K(110) on Al2O3(01−12) (corundum structure); ML-r2SCAN+rVV10 with HSE06 band edges; n-type Schottky barrier 2.75 eV
monoclinic Zr₃Sn₂PbSe₁₂ (#12); ML-r2SCAN+rVV10; compression modulus 30.2 GPa
amorphous Sb7As32Ga15Si32S14; ML-r2SCAN+D3 (remark: a learned potential made the glass); ΔE_form -0.22 eV/atom
cubic Fe₂IrGe (#216); ML-DFT-r2SCAN; ħω_p 5.33 eV
Ga2O3 (R-3c), interstitial Ga, in the growth that favours it most; ML-r2SCAN with HSE06 band edges (remark: further charges may be stable); energy of defect formation with the Fermi level at the gap centre 0.41 eV
trigonal Bi₄InS₇ (#164); ML-r2SCAN+rVV10; G 16.3 GPa
PrPd2Ge (Pnma); ML-DFT-r2SCAN (remark: 4f levels left out); estimated band gap Eg 0.00 eV
amorphous Fe₇₆B₉Si₉Ga₆ alloy; ML-DFT-r2SCAN (remark: a learned potential made the glass); density 7.23 g/cm3
triclinic NaCl·2H₂O (#2); ML-r2SCAN+rVV10; average electron effective mass 0.49 mₑ
NbS/SiGe(110); ML-r2SCAN with HSE06 band edges (remark: this method failed a lab check); n-type Schottky barrier 0.52 eV
amorphous HfO₂ covered by largely disordered NiSr; ML-DFT-r2SCAN (remark: a learned potential made the glass); work of adhesion Wad for rigid separation 2.91 J/m²
triclinic Gd₆Cu₃Ag₃Sb₈ (#2), calculated at 300 K; ML-DFT-r2SCAN; phonon thermal conductivity of the isotopically pure crystal 1.48 W/(m K)